A fitted model's guesses for known or invented materials (not simulated directly):

1. Ni2B(211)/Be2C(111): ML-r²SCAN+rVV10 with HSE06 band edges (remark: this method failed a lab check) n-type Schottky barrier height 1.36 eV
2. Pt(100)/Bi2GeO5(100): ML-r²SCAN+rVV10 with HSE06 band edges (remark: this method failed a lab check) n-type Schottky barrier height 1.09 eV
3. cubic TaN(100)/LaOF(001): ML-r²SCAN+rVV10 with HSE06 band edges (remark: this method failed a lab check) n-type Schottky barrier height 2.24 eV
4. A15 W(100)/MoO3(100): ML-r²SCAN+rVV10 with HSE06 band edges (remark: this method failed a lab check) n-type Schottky barrier height 0.18 eV
5. Pnma PtGe(011) on Pmn21 Cu3PSe4(010): ML-r²SCAN+rVV10 with HSE06 band edges (remark: this method failed a lab check) n-type Schottky barrier height 0.49 eV
6. Nb3Au(100)/TlF(100): ML-r²SCAN+rVV10 with HSE06 band edges (remark: this method failed a lab check) n-type Schottky barrier height 0.69 eV
7. Cu3Al(100)/LiF(100): ML-r²SCAN+rVV10 with HSE06 band edges (remark: this method failed a lab check) n-type Schottky barrier height 5.56 eV
8. NiGe(101)/Bi2Sn2O7(110): ML-r²SCAN+rVV10 with HSE06 band edges (remark: this method failed a lab check) n-type Schottky barrier height 0.94 eV
9. Pm-3m HoHg(100) on Pnnm PtO2(110): ML-r²SCAN+rVV10 with HSE06 band edges (remark: this method failed a lab check; 4f levels left out) n-type Schottky barrier height 0.90 eV
10. TbHg(100)/Bi4Te3(10-11), lattice match 2: ML-r²SCAN+rVV10 with HSE06 band edges (remark: this method failed a lab check; 4f levels left out) n-type Schottky barrier height -0.08 eV
11. Fe(100)/rhombohedral LaAlO3(0001): ML-r²SCAN+rVV10 with HSE06 band edges (remark: this method failed a lab check) n-type Schottky barrier height 1.02 eV
12. Ti(0001)/Ba3Nb2O8(01-12): ML-r²SCAN+rVV10 with HSE06 band edges (remark: this method failed a lab check) n-type Schottky barrier height 1.35 eV
13. Ir(111)/CsICl2(11-20): ML-r²SCAN+rVV10 with HSE06 band edges (remark: this method failed a lab check) n-type Schottky barrier height 1.84 eV
14. LuMg(100)/MgCN2(01-12): ML-r²SCAN+rVV10 with HSE06 band edges (remark: this method failed a lab check) n-type Schottky barrier height 1.20 eV
15. SiTe2(0001)/cubic La2O3(110): ML-r²SCAN+rVV10 with HSE06 band edges (remark: this method failed a lab check) n-type Schottky barrier height 3.87 eV
16. Cmcm Y3Ge4(001) on F-43m AlSb(110): ML-r²SCAN+rVV10 with HSE06 band edges (remark: this method failed a lab check) n-type Schottky barrier height 0.97 eV
17. NdZn(100)/ScPtSb(110): ML-r²SCAN+rVV10 with HSE06 band edges (remark: this method failed a lab check; 4f levels left out) n-type Schottky barrier height 0.79 eV
18. P63/mmc Nb2AlC(0001) on P42/mnm SnO2(101): ML-r²SCAN+rVV10 with HSE06 band edges (remark: this method failed a lab check) n-type Schottky barrier height -0.24 eV
19. CrB4(100)/SiC2N4(111): ML-r²SCAN+rVV10 with HSE06 band edges (remark: this method failed a lab check) n-type Schottky barrier height 2.66 eV
20. TiSb2(112)/Cu2CdSiTe4(110): ML-r²SCAN+rVV10 with HSE06 band edges (remark: this method failed a lab check) n-type Schottky barrier height 0.66 eV
21. CoSn(0001)/ZnSe(110): ML-r²SCAN+rVV10 with HSE06 band edges (remark: this method failed a lab check) n-type Schottky barrier height 0.61 eV
22. FeCo(110)/ZrS3(001): ML-r²SCAN+rVV10 with HSE06 band edges (remark: this method failed a lab check) n-type Schottky barrier height 0.24 eV
23. Ta2C(01-11)/PrNbO4(010): ML-r²SCAN+rVV10 with HSE06 band edges (remark: this method failed a lab check; 4f levels left out) n-type Schottky barrier height 0.72 eV
24. V3Sn(111)/K2Pt(111): ML-r²SCAN+rVV10 with HSE06 band edges (remark: this method failed a lab check) n-type Schottky barrier height 0.10 eV
25. CuAl(11-2)/GdTaO4(001): ML-r²SCAN+rVV10 with HSE06 band edges (remark: this method failed a lab check; 4f levels left out) n-type Schottky barrier height 0.82 eV
26. I41md NbAs(001) on Ama2 Sr2SnS4(010): ML-r²SCAN+rVV10 with HSE06 band edges (remark: this method failed a lab check) n-type Schottky barrier height 0.88 eV
27. Mo2GaC(10-10)/MgI2(0001): ML-r²SCAN+rVV10 with HSE06 band edges (remark: this method failed a lab check) n-type Schottky barrier height 1.02 eV
28. Fd-3m YPt2(110) on R-3c GaF3(01-12): ML-r²SCAN+rVV10 with HSE06 band edges (remark: this method failed a lab check) n-type Schottky barrier height 1.11 eV
29. ZrGe2(010)/monoclinic Al2O3(100): ML-r²SCAN+rVV10 with HSE06 band edges (remark: this method failed a lab check) n-type Schottky barrier height 1.52 eV
30. Pt(100)/BaPdS2(010): ML-r²SCAN+rVV10 with HSE06 band edges (remark: this method failed a lab check) n-type Schottky barrier height 0.04 eV
31. Fm-3m YH2(110) on P-3m1 SrMg2N2(0001): ML-r²SCAN+rVV10 with HSE06 band edges (remark: this method failed a lab check) n-type Schottky barrier height 0.84 eV
32. Pd(110)/cubic GeTe(110): ML-r²SCAN+rVV10 with HSE06 band edges (remark: this method failed a lab check) n-type Schottky barrier height 0.42 eV